Predictions of a model fitted to DFT for known or invented materials (not calculations):

[ML-r2SCAN+rVV10] LiMg2IBr4 in R-3m, (10-17) surface: γ_surf = 0.25 J/m2
[ML-r²SCAN] YBiGe(151) slab in Cmcm: γ_surf = 0.74 J/m2